Machine-learning estimates for known or invented materials:

With ML-DFT (r2SCAN), we obtain for UB2C (space group R-3m) a hydrostatic bulk modulus of 175 GPa.
With ML-DFT (r2SCAN), we obtain for Sc4Ag2NiAl (space group R-3m) a hydrostatic bulk modulus of 92 GPa.
With ML-DFT (r2SCAN), we obtain for La5Tl3Br (space group P63/mcm) a hydrostatic bulk modulus of 46 GPa.
With ML-DFT (r2SCAN), we obtain for V4Pd3Fe (space group Pmmm, #47) a hydrostatic bulk modulus of 158 GPa.
Calculations on Ho2Nb3Ge4 (space group Cmce, #64) with ML-DFT (r2SCAN) yield a hydrostatic bulk modulus of 132 GPa.
With ML-DFT (r2SCAN), we obtain for Pr2BC2 (space group I4/mmm, #139) a hydrostatic bulk modulus of 106 GPa.
Calculations on SrMg2Ir (space group P4/nmm, #129) with ML-DFT (r2SCAN) yield a hydrostatic bulk modulus of 40 GPa.
With ML-DFT (r2SCAN), we obtain for Au6PSe5Br (space group R3c) a hydrostatic bulk modulus of 37 GPa.
Calculations on Ta3Ti2Nb2Si (space group Cm, #8) with ML-DFT (r2SCAN) yield a hydrostatic bulk modulus of 169 GPa.
With ML-DFT (r2SCAN), we obtain for Sc13Ti2 (space group P-1, #2) a hydrostatic bulk modulus of 56 GPa.
Calculations on C11H9F3RuS (space group P-1, #2) with ML-r²SCAN+rVV10 yield a hydrostatic bulk modulus of 13 GPa.
Calculations on Ba2B2AsF15 (space group R3, #146) with ML-DFT (r2SCAN) yield a hydrostatic bulk modulus of 22 GPa.
Calculations on PtAg2TiO4 (space group I222, #23) with ML-DFT (r2SCAN) yield a hydrostatic bulk modulus of 115 GPa.
Calculations on TaFeCoC (space group Pmmm, #47) with ML-DFT (r2SCAN) yield a hydrostatic bulk modulus of 232 GPa.
With ML-r²SCAN+rVV10, we obtain for Ca5GeSb2 (space group Pnma, #62) a hydrostatic bulk modulus of 39 GPa.
Calculations on Bi7Te13 (space group P-1) with ML-r²SCAN+U yield a hydrostatic bulk modulus of 25 GPa.
With ML-DFT (r2SCAN), we obtain for Pd2MnGa (space group P6_3/mmc, #194) a hydrostatic bulk modulus of 141 GPa.
Calculations on Ba3Al8GaFe (space group P312) with ML-DFT (r2SCAN) yield a hydrostatic bulk modulus of 48 GPa.
With ML-r²SCAN+rVV10, we obtain for C10H6CuN4NiS4 (space group P42/mmc) a hydrostatic bulk modulus of 19 GPa.
Calculations on LaTmF6 (space group Amm2, #38) with ML-DFT (r2SCAN) yield a hydrostatic bulk modulus of 112 GPa.
Calculations on PbAl (space group P4/nmm, #129) with ML-r²SCAN+rVV10 yield a hydrostatic bulk modulus of 37 GPa.
With ML-DFT (r2SCAN), we obtain for ScTe (space group P4/nmm, #129) a hydrostatic bulk modulus of 55 GPa.
Calculations on CaLaAuSn (space group F-43m, #216) with ML-DFT (r2SCAN) yield a hydrostatic bulk modulus of 55 GPa.
With ML-r²SCAN+U, we obtain for Ba4ZnFe3Si8O24 (space group P2) a hydrostatic bulk modulus of 93 GPa.